Surrogate-model predictions

A Nb atom occupying a Hf site paired with Nb substituting for Hf in monoclinic HfO2 (P21/c) was studied in ML-HSE06, where its binding energy (Fermi level at the host's own trapped hole's level) equals -0.13 eV.